Estimated by a model fitted to DFT

- Ta$_{2}$AlC(0001) on top of NiSi$_{2}$(110): surrogate r²SCAN+rVV10 work of separation 4.34 J/m²
- Ni$_{3}$C(10$\bar{1}$4) on top of fcc Co(110): surrogate r²SCAN+rVV10 work of separation 3.95 J/m²
- Ta(110) in contact with Cu$_{2}$O(111): surrogate r²SCAN+rVV10 (remark: this method failed a lab check: a work of adhesion's change between two substrates) work of separation 3.61 J/m²
- WN(0001) on top of HoRh(111): surrogate r²SCAN+rVV10 work of separation 4.72 J/m²
- ZnTiO$_{3}$(0001) on top of Rb$_{2}$Se(111): surrogate r²SCAN+rVV10 work of separation 0.69 J/m²
- ZnSe(110) on top of CrN(100): surrogate r²SCAN+rVV10 work of separation 0.69 J/m²
- TiSi(001) on top of Yb(110): surrogate r²SCAN+rVV10 work of separation 1.9 J/m²
- CuZn(110) in contact with ThO$_{2}$(110): surrogate r²SCAN+rVV10 (remark: this method failed a lab check: a work of adhesion's change between two substrates) work of separation 1.02 J/m²
- P63/mmc Tc(0001) on R-3c IrF3(01-12): surrogate r²SCAN+rVV10 (remark: this method failed a lab check: work of separation) work of separation 2.3 J/m²
- BaPd(010) on top of Sc$_{3}$InN(110): surrogate r²SCAN+rVV10 work of separation 1.21 J/m²
- Pm-3m ScAl3(111) on Fm-3m Co2FeAl(110): surrogate r²SCAN+rVV10 work of separation 3.45 J/m²
- Mn$_{2}$Au(001) on top of BaMoO$_{3}$(100): surrogate r²SCAN+rVV10 work of separation 2.5 J/m²
- MgSiN$_{2}$(100) on top of AgScO$_{2}$(01$\bar{1}$2): surrogate r²SCAN+rVV10 work of separation 1.79 J/m²
- Au(001) in contact with Li$_{2}$O(111): surrogate r²SCAN+rVV10 (remark: this method failed a lab check: a work of adhesion's change between two substrates) work of separation 0.76 J/m²
- Cu$_{2}$SnTe$_{3}$(101) on top of CaZnF$_{4}$(112): surrogate r²SCAN+rVV10 (remark: this method failed a lab check: work of separation) work of separation 0.42 J/m²
- Mn$_{5}$Ge$_{3}$(10$\bar{1}$0) on top of W$_{2}$C(010): surrogate r²SCAN+rVV10 work of separation 3.73 J/m²
- ThNi$_{2}$(10$\bar{1}$1) on top of LaTaO$_{4}$(001): surrogate r²SCAN+rVV10 (remark: this method failed a lab check: work of separation) work of separation 1.65 J/m²
- Pm-3m Ni3Si(100) on Pnnm OsSb2(010): surrogate r²SCAN+rVV10 (remark: this method failed a lab check: work of separation) work of separation 2.88 J/m²
- Os(0001) on top of V$_{5}$Si$_{3}$(110): surrogate r²SCAN+rVV10 work of separation 5.93 J/m²
- Fm-3m HoTe(100) on Fm-3m Mg2Si(110): surrogate r²SCAN+rVV10 (remark: this method failed a lab check: work of separation) work of separation 1.18 J/m²
- CoAl(110) in contact with ZrN(001): surrogate r²SCAN+rVV10 (remark: this method has passed no lab check, and failed one on pairs that react) work of separation 2.75 J/m²
- Pnma MgB4(001) on Pnma BaCu2S2(001): surrogate r²SCAN+rVV10 work of separation 2.19 J/m²
- CaF$_{2}$(110) on top of DyCl$_{3}$(010): surrogate r²SCAN+rVV10 work of separation 0.24 J/m²
- Tm$_{2}$O$_{2}$S(01$\bar{1}$1) on top of Nb$_{2}$O$_{5}$(100): surrogate r²SCAN+rVV10 work of separation 1.11 J/m²
- C2 Ni5Ge3(110) on Pna21 CdP2(100): surrogate r²SCAN+rVV10 (remark: this method failed a lab check: work of separation) work of separation 1.64 J/m²
- BaCl$_{2}$(001) on top of BaSi$_{2}$O$_{5}$(100): surrogate r²SCAN+rVV10 work of separation 0.81 J/m²
- PtCoO$_{2}$(0001) on top of Cu$_{2}$SiS$_{3}$(010): surrogate r²SCAN+rVV10 (remark: this method failed a lab check: work of separation) work of separation 3.39 J/m²
- Li(100) on top of Ta$_{2}$Ni(101): surrogate r²SCAN+rVV10 work of separation 2.63 J/m²
- hexagonal MoS$_{2}$(0001) on top of AgCoO$_{2}$(0001): surrogate r²SCAN+rVV10 work of separation 1.09 J/m²
- Fm-3m ZrN(100) on Fm-3m Rh(111): surrogate r²SCAN+rVV10 work of separation 3.59 J/m²
- PdHg(110) on top of B(10$\bar{1}$1): surrogate r²SCAN+rVV10 (remark: this method failed a lab check: work of separation) work of separation 2.44 J/m²
- Pm-3n Mo3Ga(110) on Im-3 IrAs3(110): surrogate r²SCAN+rVV10 (remark: this method failed a lab check: work of separation) work of separation 3.81 J/m²